Task: estimate the ML-r2SCAN result for trigonal H6IrLiTl2 [P-3m1, No. 164].
Answer: G-modulus 8.6 GPa

Task: estimate the ML-r2SCAN+rVV10 result for the (101) surface of orthorhombic BaBiIn [Pnma, No. 62].
Answer: WF 2.82 eV

Q: What does ML-r2SCAN give for the (201) surface of cubic RhSrZr [P213, No. 198]?
A: The adsorption energy of CO calculated with the r²SCAN functional is -2.41 eV.

Task: estimate the ML-r2SCAN+rVV10 result for single-layer antimonene/Ti (10-11).
Answer: unrelaxed separation energy per unit area 3.66 J m⁻²

Q: What does ML-r2SCAN give for hexagonal Fe9Ni3P7V2 [P-6, No. 174]?
A: The estimated VBM–CBM gap is 0.00 eV.

Task: estimate the ML-HSE06 + SOC result for ZnTe/Al0.375Ga0.625Sb on InP(001) (remark: this method failed a lab check).
Answer: ΔEv (ZnTe relative to Al0.375Ga0.625Sb) -0.68 eV

Task: estimate the ML-PBEsol + SOC result for cubic CuNb3 [Pm-3n, No. 223].
Answer: resistivity ρ at 300 K 89 uOhm cm

Q: What does ML-r2SCAN+rVV10 give for the (10-10) surface of trigonal Br2Ca [P-3m1, No. 164] (from the bulk band edges)?
A: The ionisation energy is 7.61 eV.

Q: What does ML-r2SCAN on a learned potential's paths give for migration of the B vacancy in tetragonal BCo2LaMg2 [P4/mmm, No. 123] (path: the easiest)?
A: The activation energy for migration is 2.35 eV.

Q: What does ML-r2SCAN give for orthorhombic Al11Ta4Ti9 [Cmmm, No. 65]?
A: The ωp is 2.65 eV.

Q: What does an ML model of a dielectric-dependent hybrid + SOC give for the Ba0.5Sr0.5Hf0.5Sn0.5O3/Pb0.5Ba0.5SnO3 heterojunction, (001) orientation, at the in-plane lattice constant of SrSnO3 (remark: this method failed a lab check)?
A: The ΔEv (Ba0.5Sr0.5Hf0.5Sn0.5O3 relative to Ba0.5Pb0.5SnO3) is -0.55 eV.

Task: estimate the ML-r2SCAN with HSE06 band edges result for Al on Ca's site in CaSiTeO6 [P6322] (remark: further charges may be stable).
Answer: (+1/0) defect level above the top of the valence band 4.10 eV